| Compound | Symmetry | System | Functional | Remark | Result |
|---|---|---|---|---|---|
| film of TaN(11-20) [P-62m] on perovskite YScO3(001) | - | - | ML-r2SCAN+rVV10 with HSE06 band edges | this method failed a lab check | n-type Schottky barrier 3.4 eV |
| Co(0001) deposited on RuO2(110) | - | - | ML-r2SCAN+rVV10 | this method failed a lab check | work of separation (WoS) 2.6 J/m² |
| tetragonal SrNb4O6(001)/cubic ZnGa2O4(110) | - | - | ML-r2SCAN+rVV10 | this method failed a lab check | work of interfacial separation 1.6 J/m² |
| TaSn2 on ZnSe(001) | - | - | ML-r2SCAN with HSE06 band edges | this method failed a lab check | n-type Schottky barrier 1.2 eV |
| I41md NbP(001) on C2/c Nb2O5(100) | - | - | ML-r2SCAN+rVV10 | this method failed a lab check | work of interfacial separation 3.1 J/m² |
| Ba4Li2O5 | P-3m1, trigonal | - | ML-r2SCAN+rVV10 | - | estimated energy band gap 2.8 eV |
| PdK2O3 | C2/m, monoclinic | - | ML-r²SCAN | - | bulk modulus B_0 80 GPa |
| Ga3Sr3Si2Ge3SbO16 | P-1, triclinic | point defect V(Sb) | ML-r2SCAN with HSE06 band edges | further charges may be stable | transition level ε(1+/0) measured from the VBM 1.0 eV |
| La3Tl | Pm-3m | (221) surface | ML-r²SCAN | - | electron work function 2.9 eV |
| non-crystalline Sn0.38Ta0.33W0.19Al0.1Ox | - | - | ML-r²SCAN | a learned potential made the glass | static dielectric constant 14 |
| AuMo2(100) | Pbcn, orthorhombic | - | ML-r²SCAN | - | E_surf 2.1 J/m² |
| Rh(111) deposited on La-terminated La2SiO5(010) | - | - | ML-r2SCAN+rVV10 with HSE06 band edges | - | n-type Schottky barrier 2.9 eV |
| CdInAsTe | R3m | (01-15) surface, from the bulk band edges | ML-r2SCAN+rVV10 | - | ionization potential 5.2 eV |
| Rb3PbF6 | P21/c | - | ML-PBEsol+U | - | total (electronic + ionic) dielectric constant 9 |
| MnFe2F8 | Cmmm | (100) surface | ML-r2SCAN+U | - | ionization potential 7.3 eV |
| Si2Ir7Ru7 | Cmm2, orthorhombic | - | ML-r²SCAN | - | estimated energy band gap 0.0 eV |
| monolayer SnS2 on Y(10-10) | - | - | ML-r2SCAN+rVV10 | - | unrelaxed separation energy per unit area 8.7 J/m² |
| Al2Cu8Si | C2/m, monoclinic | - | ML-r²SCAN | - | plasma frequency ω_p 7.2 eV |
| Ba0.5Sr0.5TiO3/K0.5Ag0.5TaO3 heterojunction, (001) orientation, at the in-plane lattice constant of Ba0.5Pb0.5TiO3 | - | - | an ML model of a dielectric-dependent hybrid with spin–orbit coupling | this method failed a lab check | electron barrier from Ba0.5Sr0.5TiO3 into K0.5Ag0.5TaO3 0.2 eV |
| amorphous ZrO2/IrCo interface | - | - | ML-r²SCAN | a learned potential made the glass; this method failed a lab check | effective work function of the metal on the dielectric 4.7 eV |
| largely disordered Al3Ir on amorphous Al2O3 with 4.5 O/nm² between them | - | - | ML-r²SCAN | a learned potential made the glass | unrelaxed interfacial separation energy per unit area 2.9 J/m² |
| Sc2Ga2SnPPbS | P4/mmm, tetragonal | - | ML-r²SCAN | - | estimated energy band gap 0.0 eV |
| amorphous Si65Y19Hf16 oxynitride with 40% N | - | - | ML-r2SCAN with HSE06's shift | a learned potential made the glass; this method failed a lab check | estimated E_Tauc 4.3 eV |
| amorphous La46N54 at 2.558 g/cm³ | - | - | ML-r²SCAN | a learned potential made the glass | static dielectric constant 21 |